Neural-network predictions for real and hypothetical materials (not calculations)

Formula & Space group & Case & Theory & Remark & Result \\
\hline
CdIn4Sb4Se (11-20) & R3m & - & ML-r2SCAN meta-GGA & - & ionization energy 4.88 eV \\
InBiB5O9 & P2_13 & - & ML-r²SCAN+D4 & - & predicted bandgap 1.70 eV \\
Ga23Si6Se47Te24 glass & - & - & ML-r²SCAN+D3 & a learned potential made the glass & energy of formation per atom -0.32 eV per atom \\
La2SiO5(100) [P2_1/c] grown on InS(101) [Pnnm] & - & - & ML-r²SCAN+rVV10 with HSE06 band edges & - & ΔE_v (film relative to the substrate) -2.28 eV \\
amorphous SiO2/HfO2 with an oxide layer of 75% V and 25% P & - & - & ML-r2SCAN meta-GGA & a learned potential made the glass; this method failed a lab check; the HfO2 is largely crystalline & threshold voltage shift ΔV_th -0.303 V \\
Gd(IO3)3 (113) & P4_2/nnm & from the bulk band edges & ML-r²SCAN+rVV10 & - & ionization energy 7.33 eV \\
CuZr4TiCo5P4Te2 & P3m1 & - & ML-HSE06 hybrid DFT & - & predicted bandgap 0.09 eV \\
Mg6Cu3Ag2Pd5 & R3m & - & ML-r²SCAN+rVV10 & - & G 34.5 GPa \\
CuMg8Zn6AlTe16 & I-42m & - & ML-r2SCAN meta-GGA & - & heat of formation -0.77 eV per atom \\
amorphous TaYO4 deposited on GaN & - & - & ML-r²SCAN with hybrid band edges & a learned potential made the glass; this method failed a lab check & conduction band offset (CBO, the insulator relative to the semiconductor) 1.57 eV \\
amorphous HfSiO4/AuGa interface & - & - & ML-r2SCAN meta-GGA & a learned potential made the glass & rigid work of separation 0.45 J/m2 \\
YFeO3 & R3m & - & ML-PBEsol+U & - & static ε_r 23.5 \\
IrIn3 & P4_2/mnm & migration of the iridium vacancy, path: the easiest & ML-r²SCAN on a learned potential's paths & - & migration energy barrier 2.47 eV \\
amorphous S53Sr43La4 oxide & - & - & ML-r2SCAN meta-GGA & a learned potential made the glass & energy of formation per atom -2.67 eV per atom \\
Rb3Pr2YO6 & Fddd & - & ML-r²SCAN+rVV10 & 4f levels left out & predicted bandgap 3.71 eV \\
amorphous SiO2/HfO2 with a dipole layer of W oxide (3.6×10¹⁴ cations/cm²) & - & - & ML-r2SCAN meta-GGA & a learned potential made the glass; this method failed a lab check; the HfO2 is largely crystalline & threshold voltage shift ΔV_th -0.222 V \\
I solute in W at 550 K & - & - & ML-r2SCAN meta-GGA & - & free energy of solute segregation to grain boundaries -2.37 eV \\
K3InAu2S6 & C2/m & - & ML-r2SCAN meta-GGA & - & effective mass of holes 1.55 m_e \\
Zr2Rh on 3C-SiC(110) & - & - & ML-r2SCAN meta-GGA & - & interfacial energy σ 1.23 J/m2 \\
SiTeSe & P42/nmc & (001) surface & ML-r²SCAN+rVV10 & - & specific surface energy 0.14 J/m2 \\
V3Cr2Al & P4/mmm & - & ML-r2SCAN meta-GGA & - & heat of formation -0.08 eV per atom \\
BaCa4Al9Cu14 & R-3m & (11-26) surface & ML-r2SCAN meta-GGA & - & E_vac − E_F 3.32 eV \\
ZrCoGe (101) & Pnma & - & ML-RPBE & - & H adsorption energy (RPBE) -0.92 eV \\
AgBaVO4 & I-4 & - & ML-HSE06 hybrid DFT & - & electronic part of the relative permittivity (ε_el) 3.58 \\